# Predictions of a model fitted to DFT for known or invented materials (not first-principles results)

ML-r²SCAN with HSE06 band edges gives a GdB6 contact on AlGaN2(000-1) (remark: this method failed a lab check; 4f levels left out) an electron barrier of 1.48 eV.